Estimated by a model fitted to DFT

Formula; Space group; Case; Functional; Remark; Transition level above valence band (+3/+1) [eV]
polar orthorhombic hafnia; Pca21, orthorhombic; Lu_Hf–Te_O pair; estimated hybrid DFT (HSE06); shallow levels aren't counted; 1.42